formula	symmetry	case	theory	median lifetime of the phonons responsible for heat conduction [ps]
Ba3SrAs8H16O16	P21	at 300 K	ML-r²SCAN+rVV10	5.8
tetragonal RaSeO<sub>4</sub>	I4<sub>1</sub>/a	300 K	ML-r2SCAN	4.9
monoclinic AgAl<sub>5</sub>Se<sub>8</sub>	C2	300 K	ML-r2SCAN	24.9
trigonal Rb<sub>4</sub>Hf<sub>5</sub>O<sub>12</sub>	P-3m1	300 K	ML-r2SCAN	12.3
Sr3Ga2H4I3N5	P21/c	at 300 K	ML-r2SCAN	7.0
Ba2PbSi6O12N2	P-3	at 300 K	ML-r2SCAN	3.75
ZrNCl	P2	at 300 K	ML-r²SCAN+rVV10	6.4
CaBiAlS4	Pca21	at 300 K	ML-r2SCAN	9.2
langbeinite-type K<sub>2</sub>Mn<sub>2</sub>(SO<sub>4</sub>)<sub>3</sub>	-	300 K	ML-r²SCAN+U	3.55
SrO2	C2/c	at 300 K	ML-r2SCAN	5.5
trigonal CaOsO<sub>4</sub>	P-3m1	300 K	ML-r2SCAN	5.1
La3MnAlS7	No. 173	evaluated at temperature T = 300 K	ML-r2SCAN	15.5
orthorhombic ZnScGaO<sub>4</sub>	Imma	300 K	ML-r2SCAN	23.4
La3Ta3CoBi3O18	P4/mmm	at 300 K	ML-r²SCAN+U	2.96
monoclinic BaP	C2	300 K	ML-r²SCAN+rVV10	15.1
BaCaCdP2	Cmc21	at 300 K	ML-r²SCAN+rVV10	16.6
orthorhombic CsMnPO<sub>3</sub>F<sub>3</sub>	C222<sub>1</sub>	300 K	ML-r²SCAN+U	2.08
orthorhombic Li<sub>2</sub>GeSi<sub>2</sub>O<sub>7</sub>	Imma	300 K	ML-r2SCAN	8.5
orthorhombic Dy<sub>3</sub>NbO<sub>7</sub>	C222<sub>1</sub>	300 K	ML-r2SCAN	6.2
triclinic Y<sub>7</sub>ScAg<sub>7</sub>AuS<sub>8</sub>O<sub>8</sub>	P-1	300 K	ML-r²SCAN+rVV10	1.22
triclinic Sr<sub>6</sub>AlCu<sub>2</sub>Pd<sub>2</sub>F<sub>28</sub>	P-1	300 K	ML-r2SCAN	3.47
orthorhombic Sr<sub>2</sub>AgF<sub>8</sub>	Immm	300 K	ML-r2SCAN	2.62
rhombohedral Sc<sub>2</sub>GeI<sub>2</sub>	R-3m	300 K	ML-r²SCAN+rVV10	16.9
cubic RhAlS	P2<sub>1</sub>3	300 K	ML-r2SCAN	24.8
cubic Ra<sub>2</sub>MnUO<sub>6</sub>	Fm-3m	300 K	ML-r²SCAN+U	5.0
Ba4Al2Ge2PN9	Imm2	at 300 K	ML-r2SCAN	15.5
PbSeO4	C2/c	at 300 K	ML-r2SCAN	2.75
orthorhombic LiMoF<sub>6</sub>	Amm2	300 K	ML-r2SCAN	2.02
CaGd3O8	P1	at 300 K	ML-r²SCAN+U	10.1
TlGaSe3	Cmc21	at 300 K	ML-r2SCAN	8.3
monoclinic Y<sub>4</sub>Nb<sub>3</sub>Ni<sub>8</sub>SbO<sub>24</sub>	P2/c	300 K	ML-r²SCAN+U	12.1
monoclinic Cs<sub>6</sub>Zn<sub>2</sub>Bi<sub>5</sub>SbO<sub>17</sub>	C2	300 K	ML-r2SCAN	8.4